Approximate values from a learned model for real and hypothetical materials.

Calculations on the (110) surface of Mn(BF4)F [C2/c] with ML-r²SCAN+U yield an ionization energy of 7.99 eV.

With an ML model of a learned potential, we obtain for Si$_{0.46}$Ta$_{0.38}$Ti$_{0.16}$O$_{2.19}$ glass a density of 4.19 g/cc.